Machine-learning estimates, not calculations

ferroelectric orthorhombic HfO2, complex of substitutional Nb on the Hf site and Be occupying one Hf site at nearest-neighbour separation by ML-predicted HSE06 => energy gain upon Be_Hf(-2) + Nb_Hf(+1) → Be_Hf–Nb_Hf(-1) 0.71 eV
HfSiO4 [I41/amd], B on Hf's site next to In on Si's site by ML-estimated HSE06 => binding energy for all-neutral constituents 1.8 eV